ML-r2SCAN meta-GGA predicts that In1 N3 P2 Se2 Sr8 (space group Cmcm, No. 63) has a bulk over shear modulus of 1.62.
ML-r2SCAN meta-GGA predicts that LuInAsPd3Rh (space group R3m) has a bulk over shear modulus of 3.58.
ML-r2SCAN meta-GGA gives Ba2AlRhO6 (space group Fm-3m) a bulk over shear modulus of 1.73.
ML-r2SCAN meta-GGA predicts that Ba2 Pd3 Ru1 Si4 (space group P-4m2, No. 115) has a bulk over shear modulus of 1.73.
ML-r2SCAN meta-GGA predicts that B2 Ta3 (space group P4/mbm, No. 127) has a bulk over shear modulus of 1.36.
ML-r2SCAN meta-GGA gives Ca3 Cu2 O17 Sb2 V3 (space group P21, No. 4) a bulk over shear modulus of 2.11.
ML-r2SCAN meta-GGA gives Co1 Ni1 P2 Sc1 (space group I-4m2, No. 119) a bulk over shear modulus of 1.82.
ML-r2SCAN meta-GGA predicts that Au1 Ir1 La2 (space group P21/m, No. 11) has a bulk over shear modulus of 3.83.
ML-r2SCAN meta-GGA gives Ca6PdPt (space group R-3) a bulk over shear modulus of 1.93.
ML-r2SCAN meta-GGA predicts that Y3 Zn1 (space group R-3m, No. 166) has a bulk over shear modulus of 1.67.
ML-r2SCAN meta-GGA gives Au1 Ca3 (space group Cmcm, No. 63) a bulk over shear modulus of 2.68.
ML-r²SCAN+U gives Cd1 Mn2 O6 Sn1 (space group R3, No. 146) a bulk over shear modulus of 2.47.
ML-r2SCAN meta-GGA predicts that B6 Ho1 O18 Sc1 Sr6 (space group R-3, No. 148) has a bulk over shear modulus of 1.77.
ML-r2SCAN meta-GGA gives Ba1 F4 K2 (space group C2/m, No. 12) a bulk over shear modulus of 2.58.
ML-r2SCAN meta-GGA predicts that Ni4 O4 Th3 (space group I4/mmm, No. 139) has a bulk over shear modulus of 2.93.
ML-r²SCAN+rVV10 gives S2 Se1 Zn3 (space group Fdd2, No. 43) a bulk over shear modulus of 2.23.